LaBi$_{2}$ScO$_{6}$ (space group R3, no. 146) by ML-DFT-HSE06 -> estimated energy gap 4.1 eV
NaSrTiNbO6 (space group R3m) by ML-DFT-HSE06 -> estimated energy gap 3.5 eV
Cs$_{2}$Na$_{2}$CdSi$_{3}$ (space group P$\bar{1}$, no. 2) by ML-DFT-HSE06 -> estimated energy gap 0.5 eV
CuScNpS4 (space group Imma) by ML-DFT-HSE06 -> estimated energy gap 1.5 eV
Sc3Fe2Al3O12 (space group Ia-3d) by ML-DFT-HSE06 -> estimated energy gap 4.1 eV
Na3Tl3VBr8 (space group R-3m) by ML-DFT-HSE06 -> estimated energy gap 3.0 eV
SnSi$_{2}$S$_{6}$ (space group C2/c, no. 15) by ML-GW (G0W0@r2SCAN) -> estimated energy gap 3.2 eV
Ca$_{3}$ScAl$_{19}$Bi$_{4}$Sb$_{22}$ (space group P1, no. 1) by ML-GW (G0W0@r2SCAN) -> estimated energy gap 1.2 eV
La$_{2}$O$_{2}$S (space group P$\bar{3}$m1, no. 164) by ML-G0W0 with spin-orbit coupling -> estimated energy gap 4.6 eV
ordered Na$_{0.75}$Li$_{0.25}$SrSi$_{4}$ (space group P1, no. 1) by ML-DFT-HSE06 -> estimated energy gap 0.6 eV
LaTh$_{6}$MgC$_{8}$ (space group P$\bar{6}$m2, no. 187) by ML-DFT-HSE06 -> estimated energy gap 0.0 eV
LaSmAl2O6 (space group Pmn21) by ML-DFT-HSE06 (remark: 4f levels left out) -> estimated energy gap 6.1 eV
Ti$_{5}$Sn$_{3}$S (space group I$\bar{4}$m2, no. 119) by ML-DFT-HSE06 -> estimated energy gap 0.0 eV
Zn$_{2}$GeS$_{4}$ (space group I$\bar{4}$, no. 82) by ML-HSEsol -> estimated energy gap 3.1 eV
In3Os2Br9 (space group P63/mmc) by ML-DFT-HSE06 -> estimated energy gap 1.9 eV
SrTiGe$_{4}$Te$_{8}$ (space group P2$_{1}$/c, no. 14) by ML-DFT-HSE06 -> estimated energy gap 0.8 eV
Eu(H2PO4)2 (space group P1) by ML-DFT-HSE06 -> estimated energy gap 3.0 eV
K$_{2}$Al$_{3}$F$_{9}$ (space group P$\bar{1}$, no. 2) by ML-DD-r2SCANH with spin-orbit coupling -> estimated energy gap 7.4 eV
Li$_{2}$RhSb (space group F$\bar{4}$3m, no. 216) by ML-DFT-HSE06 -> estimated energy gap 0.0 eV
SrSn(SO$_{4}$)$_{2}$ (space group P$\bar{3}$, no. 147) by ML-DFT-HSE06 -> estimated energy gap 5.2 eV
Sm$_{3}$AgSiS$_{7}$ (space group P6$_{3}$, no. 173) by ML-DFT-HSE06 (remark: 4f levels left out) -> estimated energy gap 2.7 eV
K5Re(CN)6 (space group C2/m) by an ML model of an optimally tuned hybrid with spin-orbit coupling -> estimated energy gap 5.2 eV
SrPtTeO$_{6}$ (space group P$\bar{3}$1c, no. 163) by ML-DFT-HSE06 -> estimated energy gap 4.2 eV
ordered Cs$_{2}$Sn$_{0.5}$Ge$_{0.5}$S$_{3}$ (space group Pna2$_{1}$, no. 33) by ML-DFT-HSE06 -> estimated energy gap 3.5 eV